Surrogate-model predictions

## MgAl₂C₂ (0001)/CuInO₂ (01-12)
ML-estimated r²SCAN+rVV10 results
ideal work of separation: 1.95 J/m²

## hexagonal NbN (10-10)/Nb₄N₅ (100)
ML-estimated r²SCAN+rVV10 results
ideal work of separation: 1.82 J/m²

## Pm-3m Ti3AlC(100) on Fm-3m PbS(110)
ML-estimated r²SCAN+rVV10 results
remark: this method failed a lab check: work of separation
ideal work of separation: 1.89 J/m²

## Pt₃Ge₂ (100)/ZrMo₂O₈ (20-1)
ML-estimated r²SCAN+rVV10 results
remark: this method failed a lab check: work of separation
ideal work of separation: 0.93 J/m²

## YZn (100)/In₂S₃ (001)
ML-estimated r²SCAN+rVV10 results
remark: this method failed a lab check: work of separation
ideal work of separation: 3.03 J/m²

## Ir₄Si₅ (001)/TlCl (110)
ML-estimated r²SCAN+rVV10 results
remark: this method failed a lab check: work of separation
ideal work of separation: 0.94 J/m²

## Bi (0001) in contact with TiO₂ (001) (brookite type)
ML-estimated r²SCAN+rVV10 results
remark: this method failed a lab check: a work of adhesion's change between two substrates
ideal work of separation: 0.32 J/m²

## VIr₃ (100)/Sm (0001)
ML-estimated r²SCAN+rVV10 results
ideal work of separation: 4.34 J/m²

## AlB₂ (0001)/AcOCl (001)
ML-estimated r²SCAN+rVV10 results
remark: this method failed a lab check: work of separation
ideal work of separation: 0.35 J/m²

## Nb₃Te (111)/MgPSe₃ (0001)
ML-estimated r²SCAN+rVV10 results
remark: this method failed a lab check: work of separation
ideal work of separation: 2.14 J/m²

## HoAuSn (110)/BeS (110)
ML-estimated r²SCAN+rVV10 results
ideal work of separation: 1.01 J/m²

## BaMg₂Sb₂ (10-11)/trigonal Si₃N₄ (10-10)
ML-estimated r²SCAN+rVV10 results
ideal work of separation: 1.69 J/m²

## TiRu (111)/HoMg (100)
ML-estimated r²SCAN+rVV10 results
ideal work of separation: 3.75 J/m²

## Pm-3m AuZn(110) on P4/mmm Sr2Nb5O9(001)
ML-estimated r²SCAN+rVV10 results
ideal work of separation: 1.39 J/m²

## Nb₄N₅ (001)/V₃Si (110)
ML-estimated r²SCAN+rVV10 results
ideal work of separation: 3.98 J/m²

## ThRh₃ (110)/V₃S (110)
ML-estimated r²SCAN+rVV10 results
ideal work of separation: 4.07 J/m²

## NbIr₃ (111)/TiB₂ (0001)
ML-estimated r²SCAN+rVV10 results
ideal work of separation: 6.27 J/m²

## hexagonal La (0001)/Dy₂O₂Te (101)
ML-estimated r²SCAN+rVV10 results
remark: this method failed a lab check: work of separation
ideal work of separation: 1.72 J/m²

## Nb₃Sn (100)/K₂Se (110)
ML-estimated r²SCAN+rVV10 results
remark: this method failed a lab check: work of separation
ideal work of separation: 1.2 J/m²

## Zr₅Si₃ (10-10)/SiTe₂ (0001)
ML-estimated r²SCAN+rVV10 results
ideal work of separation: 2.77 J/m²

## PdCoO₂ (01-12)/Ti₃AlN (110)
ML-estimated r²SCAN+rVV10 results
ideal work of separation: 4.36 J/m²

## Pm-3m Cu3Au(110) on I4/mmm Ba2ZrO4(110)
ML-estimated r²SCAN+rVV10 results
remark: this method failed a lab check: work of separation
ideal work of separation: 1.12 J/m²

## P21/m ZrTe3(001) on P63/mmc Ti(10-11)
ML-estimated r²SCAN+rVV10 results
ideal work of separation: 2.61 J/m²

## AuZn (110)/Ti₂C (110)
ML-estimated r²SCAN+rVV10 results
ideal work of separation: 3.79 J/m²

## Cr(110) on Mo2C(101) (ζ-Fe2N structure)
ML-estimated r²SCAN+rVV10 results
remark: this method has passed no lab check, and failed one on pairs that react
ideal work of separation: 4.04 J/m²

## InTe (111)/TiW (100) [bcc (100)]
ML-estimated r²SCAN+rVV10 results
ideal work of separation: 2.54 J/m²

## Na (110)/Ca₅P₃O₁₂F (11-20)
ML-estimated r²SCAN+rVV10 results
remark: this method failed a lab check: work of separation
ideal work of separation: 0.73 J/m²

## Im-3m Li(100) on Fm-3m Th(111)
ML-estimated r²SCAN+rVV10 results
ideal work of separation: 1.24 J/m²

## Pnma TiSi(001) on Pnma SnSe(100)
ML-estimated r²SCAN+rVV10 results
remark: this method failed a lab check: work of separation
ideal work of separation: 1.11 J/m²

## P63/mmc Zr2InN(0001) on Pm-3m PrCd(111)
ML-estimated r²SCAN+rVV10 results
ideal work of separation: 2.43 J/m²

## Pnma Co2Si(100) on I4/mmm Ba2ZrS4(001)
ML-estimated r²SCAN+rVV10 results
remark: this method failed a lab check: work of separation
ideal work of separation: 1.93 J/m²

## RuAl (100)/Ga₄GeO₈ (001)
ML-estimated r²SCAN+rVV10 results
remark: this method failed a lab check: work of separation
ideal work of separation: 2.51 J/m²